Neither calculated nor measured, every value below is a machine-learned model's estimate of what the named method would find. Some random noise has been added.

The entry for a substitutional zirconium impurity complexed with a hafnium interstitial in Si-I records the surrogate HSE06 hybrid DFT E$_{b}$ for neutral defects (energy released on pairing) as 1.5 eV.
Within the surrogate HSE06 hybrid DFT approximation, the interstitial-to-cluster binding energy for a single Al3V defect in diamond-cubic Ge (Fd-3m) with the B_i defect attached (remark: all defects neutral) takes the value about 4.9 eV.
The value we adopt for the surrogate HSE06 hybrid DFT association energy (neutral defects, > 0 is attractive) of Cd on Si's site next to La on Ge's site in zinc-blende SiGe (F-43m, an ordered alloy) is 1.4 eV.
With exchange and correlation described by surrogate HSE06 hybrid DFT, the interstitial trapping energy for one Cl atom in an interstitial position trapped by the vacancy-dopant cluster Zn4V in Ge (remark: all defects neutral) is about 5.2 eV.
The surrogate HSE06 hybrid DFT value of the interstitial-to-cluster binding energy for a complex of one vacancy and two Zn on adjoining lattice sites in diamond-cubic germanium with Mn at an interstitial site attached (remark: all defects neutral) is about 1.9 eV.
Applied to a hafnium interstitial defect adjacent to a germanium vacancy in zinc-blende Si₀.₅Ge₀.₅ (F-43m, cubic, modeled as an ordered alloy), surrogate HSE06 hybrid DFT gives the binding energy of the complex for neutral defects (positive means attraction) as 2.7 eV.
For the molybdenum–tungsten complex (Mo_i–W_Ge) in germanium, surrogate HSE06 hybrid DFT gives the binding energy (positive if they attract) (between neutral defects) as 2.1 eV.
For a vacancy whose nearest neighbours include one In and one Zn in diamond-cubic Ge (Fd-3m), the total association energy (energy released when the vacancy and all dopants come together, all species neutral) at the surrogate HSE06 hybrid DFT level of theory is 2.1 eV.
For the sequential binding energy (energy with which the preformed neutral cluster holds one further neutral interstitial) for a vacant site bordered by two Se in substitutional positions in diamond-cubic Ge (Fd-3m, no. 227) after capturing an interstitial Fe atom, the surrogate HSE06 hybrid DFT value is 2.83 eV.
Result for an interstitial chromium atom paired with an interstitial sodium atom in α-germanium, surrogate HSE06 hybrid DFT level, binding energy (neutral defects, positive if bound): 0.67 eV.
What does surrogate HSE06 hybrid DFT give for the binding energy (positive if they attract) (between neutral defects) of a Cu interstitial complexed with substitutional Cd in diamond cubic Si? about 1.2 eV.
With surrogate HSE06 hybrid DFT, the trap binding energy (last interstitial only, all species neutral, positive if trapped) for the Si3V complex in diamond-cubic germanium with a single W interstitial attached is 3.88 eV.
Within surrogate HSE06 hybrid DFT, the binding energy (positive if they attract) (between neutral defects) for Ga on Si's site next to interstitial Nb in diamond cubic Si (Fd-3m) comes to 1.6 eV.
In surrogate HSE06 hybrid DFT, the cluster binding energy (isolated neutral vacancy and dopants minus the neutral cluster) associated with the vacancy-centred N3ZnV cluster in diamond cubic elemental silicon (Fd-3m, no. 227) is 8.99 eV.
For Hf on Si's site next to Zn on Ge's site in zinc-blende SiGe (F-43m, an ordered alloy), the E_bind for neutral pair from neutral constituents (> 0 is attractive) at the surrogate HSE06 hybrid DFT level of theory is 0.88 eV.
